Surrogate-model predictions

Ru(10-10) [P6_3/mmc] grown on LuMg(110) [Pm-3m] was studied in ML-predicted r2SCAN+rVV10, where its work of separation equals 4.27 J/m².
K3Bi(0001) [P6_3/mmc] grown on CoO(100) [Fm-3m] was studied in ML-predicted r2SCAN+rVV10, where its work of separation equals 0.49 J/m².
P6/mmm LaZn5(10-10) on P2/c GdTaO4(001) was studied in ML-predicted r2SCAN+rVV10 (remark: this method failed a lab check: work of separation), where its work of separation equals 1.48 J/m².
NbGa3(001) [I4/mmm] grown on Ba3SiO5(001) [I4/mcm] was studied in ML-predicted r2SCAN+rVV10 (remark: this method failed a lab check: work of separation), where its work of separation equals 1.08 J/m².
Within ML-predicted r2SCAN+rVV10, WO3(001) [P4/nmm] grown on AgScSe2(10-12) [P-3m1] is found to have a work of separation of 0.44 J/m².
Within ML-predicted r2SCAN+rVV10, Pm-3m SmRh(111) on I41/amd Sn(110) is found to have a work of separation of 2.78 J/m².
Ru(0001) on TiO2(001) (brookite structure) was studied in ML-predicted r2SCAN+rVV10 (remark: this method failed a lab check: a work of adhesion's change between two substrates), where its work of separation equals 1.53 J/m².
HfS3(001) [P2_1/m] grown on AlInAs2(100) [P-4m2] [zincblende (110)] was studied in ML-predicted r2SCAN+rVV10, where its work of separation equals 0.22 J/m².
Within ML-predicted r2SCAN+rVV10, PtP2(110) [Pa-3] grown on MgWO4(010) [P2/c] is found to have a work of separation of 0.41 J/m².
Within ML-predicted r2SCAN+rVV10, Cmcm ScGe(001) on Pca21 HfO2(100) (remark: this method failed a lab check: work of separation) is found to have a work of separation of 1.73 J/m².
Within ML-predicted r2SCAN+rVV10, ZrO2(101) [P4_2/nmc] grown on Pr2O2S(01-11) [P-3m1] is found to have a work of separation of 1.06 J/m².
a film of Ni(111) on La2SiO5(−101) was studied in ML-predicted r2SCAN+rVV10 (remark: this method failed a lab check: a work of adhesion's change between two substrates), where its work of separation equals 1.24 J/m².
Within ML-predicted r2SCAN+rVV10, ZrTe2(0001) [P-3m1] grown on NbAs(001) [I4_1md] is found to have a work of separation of 2.02 J/m².
Within ML-predicted r2SCAN+rVV10, Pt3Ge(211) [I4/mcm] grown on LaZn5(0001) [P6/mmm] is found to have a work of separation of 3.5 J/m².
Within ML-predicted r2SCAN+rVV10, Sr(0001) [P6_3/mmc] grown on NbIr(101) [P4/mmm] is found to have a work of separation of 2.11 J/m².
P-4m2 InGaAs2(100) [zincblende (110)] on Fm-3m CaSe(100) was studied in ML-predicted r2SCAN+rVV10, where its work of separation equals 0.36 J/m².
CaCd2Sb2(0001) [P-3m1] grown on AgCuS(001) [Cmcm] was studied in ML-predicted r2SCAN+rVV10, where its work of separation equals 0.99 J/m².
Within ML-predicted r2SCAN+rVV10, GeS(100) [Pnma] grown on LiCl(100) [Fm-3m] is found to have a work of separation of 0.27 J/m².
Within ML-predicted r2SCAN+rVV10, P63/mmc WB2(0001) on P6/mmm TaB2(10-11) is found to have a work of separation of 5.28 J/m².
Ba2ZnN2(110) [I4/mmm] grown on MgB7(011) [Imma] was studied in ML-predicted r2SCAN+rVV10, where its work of separation equals 1.75 J/m².
Within ML-predicted r2SCAN+rVV10, P63/mmc La(0001) on Pnma TiSi(210) is found to have a work of separation of 2.34 J/m².
Co2Si(100) [Pnma] grown on Ta3B2(100) [P4/mbm] was studied in ML-predicted r2SCAN+rVV10, where its work of separation equals 6.17 J/m².
LiNbO2(0001) [P6_3/mmc] grown on CsS(011) [Immm] was studied in ML-predicted r2SCAN+rVV10, where its work of separation equals 0.69 J/m².
Within ML-predicted r2SCAN+rVV10, TaAs2(20-1) [C2/m] grown on Rh2P(111) [Fm-3m] is found to have a work of separation of 2.25 J/m².
Within ML-predicted r2SCAN+rVV10, a film of Ca(001) on PbWO4(001) (remark: this method failed a lab check: a work of adhesion's change between two substrates) is found to have a work of separation of 1.47 J/m².
Within ML-predicted r2SCAN+rVV10, VTc(100) [Pm-3m] grown on PrPt2(100) [Fd-3m] is found to have a work of separation of 3.91 J/m².
Within ML-predicted r2SCAN+rVV10, P6/mmm TiB2(10-12) on P4/nmm LaCuOSe(100) (remark: this method failed a lab check: work of separation) is found to have a work of separation of 1.8 J/m².
C2/c Li3TaO4(001) on F-43m AlSb(100) was studied in ML-predicted r2SCAN+rVV10, where its work of separation equals 1.23 J/m².
Within ML-predicted r2SCAN+rVV10, Ag2SO4(011) [Fddd] grown on Sb2Se3(100) [Pnma] is found to have a work of separation of 0.48 J/m².
Within ML-predicted r2SCAN+rVV10, CuGaS2(110) [I-42d] grown on ZnSe2(110) [Pa-3] is found to have a work of separation of 0.7 J/m².
Within ML-predicted r2SCAN+rVV10, SrNiF6(11-20) [R-3m] grown on Pd3P2S8(0001) [P-3m1] is found to have a work of separation of 0.1 J/m².
Pt2Si(100) [I4/mmm] grown on Os(0001) [P6_3/mmc] was studied in ML-predicted r2SCAN+rVV10, where its work of separation equals 4.19 J/m².